Neither calculated nor measured, every value below is a machine-learned model's estimate of what the named method would find. Some random noise has been added.

Modelling the In(101)/B-ended TaB2(0001) (aluminium diboride structure) junction incorporating Cr at a dose of 5.4e14 cm^-2 (remark: this method has passed no lab check, and failed one on pairs that react) with ML-r2SCAN+rVV10, one finds that the relaxed adhesion energy (work per area to split the interface, minimized over which surface keeps the impurity) is 2.7 J/m2.
According to ML-r2SCAN, the relaxed separation energy per unit area for the Rh(111)/rock salt-type VN(001) boundary decorated with 4.3 atoms/nm² of Si (remark: not checked against measurements) equals 1.6 J/m².
For the work of separation for the In(101)/Al-ended aluminium diboride-type AlB2(0001) junction incorporating S at 7.2 atoms per nm² (remark: not checked against measurements), the ML-r2SCAN value is about 0.2 J/m².
Question: For Li(110) on N-ended Ta2N(-12-11) (ε-Fe2N structure) with F at 3.9 atoms per nm² trapped beneath the film (remark: not checked against measurements), what is the interfacial work of separation (both surfaces relaxed, impurity retained by the one that binds it more strongly) in ML-r2SCAN? Answer: about 2.0 J/m².
Modelling an overlayer of Au(111) on α-MoB-type MoB(112) with an amount of F equivalent to 1/3 ML at the buried interface (remark: not checked against measurements) with ML-r2SCAN, one finds that the film-substrate work of separation (including relaxation, with the impurity remaining on the surface where it is more stable) is 0.6 J/m².
At the ML-r2SCAN level, the work of separation (relaxed, with the impurity staying on whichever surface gives the lower energy) for RuAl(110) on Re-ended ReB2(0001) (rhenium diboride structure) with 9.8e14 S atoms per square centimetre trapped beneath the film (remark: not checked against measurements) is 1.3 J/m².
The table lists the ML-r2SCAN work of separation for Pt(111)/rock salt-type LiCl(110) with B at a dose of 4.1e14 cm^-2 between film and substrate (remark: not checked against measurements) as 0.4 J/m2.
The ML-r2SCAN+rVV10 functional places the relaxed work of separation (impurity left on the energetically preferred surface) for Pt(001) on Hf-ended orthorhombic perovskite-type SrHfO3(010) with 1.2e15 atoms/cm² of Cl between them (remark: this method failed a lab check: a work of adhesion's change between two substrates) at 0.8 J/m2.
In ML-r2SCAN+rVV10, the relaxed work of separation (cost per unit area of detaching the film, with the impurity on the more favourable face) associated with Au(111) deposited over H at a coverage of 0.92 ML on A-type sesquioxide-type La2O3(0001) (remark: this method failed a lab check: a work of adhesion's change between two substrates) is 0.7 J/m2.
Q: What is the ML-r2SCAN+rVV10 work of separation (relaxed separated slabs minus the joined interface, per unit area, with the impurity on its preferred side) for Sr(111) in contact with V2C(111) (ζ-Fe2N structure) across an interface containing S at a dose of 6.0e14 cm^-2 (remark: this method has passed no lab check, and failed one on pairs that react)? A: 1.6 J/m².
Result for Nb(110)/polar orthorhombic hafnia-type ZrO2(100) with a sheet density of 1.2e15 Cl atoms per cm² between film and substrate (remark: not checked against measurements), ML-r2SCAN level, work of adhesion (energy per area to part the interface into relaxed surfaces, leaving the impurity where the energy is lower): 0.4 J/m².
Here the work of separation (relaxed, with the impurity staying on whichever surface gives the lower energy) for the Au(111)/Si-ended La2SiO5(010) (X1 oxyorthosilicate structure) stack with 11.3 atoms of H per square nanometre between the layers (remark: this method failed a lab check: a work of adhesion's change between two substrates) is given by ML-r2SCAN+rVV10 as 0.3 J/m2.
